A machine-learned model estimated all of the following values to approximate the stated functional; they are not calculations or measurements. Some random noise has been added.

In this work, the relaxed work of adhesion for Ce(111) deposited over 5.4e14 O atoms per square centimetre on α-MoB-type MoB(110) (remark: this method has passed no lab check, and failed one on pairs that react) at the ML-predicted r2SCAN+rVV10 level is 2.2 J/m².
We report the ML-predicted r2SCAN+rVV10 impurity-modified work of separation for Cu(001) on ruthenium diboride-type RuB2(110) with 1.0e15 atoms/cm² of Cl where the two meet (remark: this method has passed no lab check, and failed one on pairs that react) as 1.08 J/m2.
The pair stabilization energy (energy saved by combining two neutral defects into a neutral complex) for the nearest-neighbour pair of Pd at a site normally held by Ge and a substitutional H atom in germanium, according to ML-predicted HSE06, is 1.6 eV.
What does ML-predicted r2SCAN give for the segregation energy per atom (most stable interface position minus a position inside the semiconductor) of substitutional Sb on the Si site at the boundary between Si(001) and a film of RhIn (remark: an idealized interface)? about -0.8 eV.
What does ML-predicted r2SCAN+rVV10 give for the relaxed separation work of a film of Pt(111) on LaInO3(001) (orthorhombic perovskite structure) with O at 0.86 monolayer coverage at the interface (remark: this method failed a lab check: a work of adhesion's change between two substrates)? 1.23 J/m2.
For the 1NN complex of substitutional F on the O site with substitutional C on the O site in litharge-type SnO, ML-predicted HSE06 gives the pair binding strength (energy by which the neutral pair lies below its separate neutral constituents) as 1.2 eV.
For Sb on the Ti sublattice directly beside a single Sn atom replacing Ti in rutile TiO2, the ML-predicted HSE06 pair binding energy (energy of the isolated neutral defects minus that of the neutral pair) is 0.5 eV.
Within ML-predicted r2SCAN+rVV10, the relaxed separation work (lower of the values for leaving the impurity on the film or on the substrate) for a layer of Bi(0001) on a substrate of MoSi2(110) (molybdenum disilicide structure) with 4.9 atoms/nm² of Cl sandwiched between them (remark: this method has passed no lab check, and failed one on pairs that react) comes to about 0.5 J/m².
The ML-predicted HSE06 value of the binding energy (cost of moving the two defects far apart, all species neutral) for a substitutional Si atom and a single Na interstitial in adjacent positions in the Ge lattice is about -0.2 eV.
According to ML-predicted r2SCAN, the work of separation (relaxed separated slabs minus the joined interface, per unit area, with the impurity on its preferred side) for Cu(111) bonded to Hf-ended aluminium diboride-type HfB2(0001) with 9.2 atoms/nm² of N in between (remark: not checked against measurements) equals 2.1 J/m².
In this work, the neutral binding energy (referenced to the two isolated neutral defects, positive if pairing is favoured) for an extra Sc atom between lattice sites as a nearest neighbour of O on the Ge sublattice in SiGe (F-43m) at the ML-predicted HSE06 level is 2.7 eV.
According to ML-predicted HSE06, the interstitial trapping energy (energy before capture minus energy after, neutral charge states throughout) for a single Cu interstitial bound to the N3V complex in germanium equals 2.15 eV.
According to ML-predicted r2SCAN+rVV10, the interfacial work of separation for corundum-type Al2O3(0001) coated with Rh(001), with 3.1 H atoms per square nanometre at the boundary (remark: this method failed a lab check: a work of adhesion's change between two substrates) equals 1.5 J/m2.
We consider the Cd/Si(001) interface with the B interstitial (remark: an idealized interface), for which the ML-predicted r2SCAN segregation energy per dopant atom is -2.3 eV.
The predicted complex binding energy (sum of the two neutral formation energies minus that of the neutral pair) for a defect pair in BN (P63/mmc) with interstitial Pt next to the Bi-on-N substitution, using ML-predicted HSE06, is about 2.25 eV.
If ML-predicted HSE06 is used for Ge (Fd-3m) with an interstitial Ni atom sitting right next to substitutional Hf on the Ge site (remark: all defects neutral), the resulting defect-defect binding energy is about 1.40 eV.
ML-predicted r2SCAN dopant segregation energy (best interface site relative to the semiconductor interior, negative if the interface is preferred) for the Al-on-Si substitution at the interface of NiB on Si(110) (remark: an idealized interface): about -1.7 eV.
The ML-predicted HSE06 prediction for the defect-pair binding energy (all species neutral, positive for attraction) of the V_Si defect in the first coordination shell of Nb substituting for Si in SiC (P63mc) is 2.5 eV.
